Machine-learning estimates, not calculations

zinc-blende GaP, Se_P bound to a nearest-neighbour P vacancy carrying total charge -2
functional: ML-estimated r2SCAN
migration barrier: 3.05 eV

zinc-blende GaSb, +2 state of the Zr interstitial
functional: estimated HSE06
energy barrier for diffusion (excluding formation): 1.53 eV

silicon, Pt(i) [+1]
functional: ML-HSE06
rate-limiting migration barrier: 0.52 eV

rock-salt TiN, La on N moving with a neighbouring V_N
functional: surrogate r2SCAN
rate-limiting migration barrier: 3.84 eV

GeO2 (P42/mnm), interstitially diffusing S with charge -2, rutile
functional: estimated r2SCAN
migration barrier: 0.64 eV

ZnS (F-43m), interstitially diffusing As in the +3 charge state, zinc-blende
functional: ML-r2SCAN
migration barrier: 1.16 eV

ZnSe (F-43m), S hopping via vacancies, zinc-blende, on Se's site, paired with a vacancy of Se, charge 0
functional: ML-r2SCAN
migration enthalpy: 2.2 eV

GaAs (F-43m), O migration by the interstitial mechanism, zinc-blende, charge 0
functional: estimated HSE06
rate-limiting migration barrier: 2.1 eV